Within ML-r²SCAN+rVV10, amorphous H₃₂O₈P₁₁Y₄₉ (density 1.870 g/cm³) (remark: a learned potential made the glass) is found to have a formation energy of -1.31 eV/atom. Within ML-HSE06, Au₂GeO₃ (space group Cmc2₁) is found to have an estimated band gap of 1.26 eV. Ti32Si2Sn14BC7 (space group C2/m) was studied in ML-r²SCAN, where its plasma frequency equals 1.81 eV. InZrSe₃ (space group R-3) was studied in ML-r²SCAN, where its electron effective mass equals 0.82 electron masses. Within ML-r²SCAN+rVV10, Fm-3m NbN(100) on I4/mmm OsAl2(001), fit 2 (remark: this method failed a lab check) is found to have a work of separation of 2.56 J/m². a Ga₃PO₇(11-20) [R3m]/Al₂O₃(01-12) [R-3c] junction was studied in ML-r²SCAN+rVV10 with HSE06 band edges, where its valence offset (film less substrate) equals -0.23 eV. Within ML-r²SCAN+rVV10, C₇H₄FO₅PMg₂ (space group P2₁/c) is found to have an electron effective mass of 5.8 electron masses. Laᵢ in LaSb₃O₉ (space group Cmcm) (under the most favorable growth conditions for the defect) was studied in ML-r²SCAN with HSE06 band edges (remark: further charges may be stable), where its formation energy with Fermi level in mid gap equals 0.19 eV.